compound, symmetry, functional, estimated band gap [eV]
Ca2InSbP, "P2_1/m, No. 11", ML-HSE, 0.00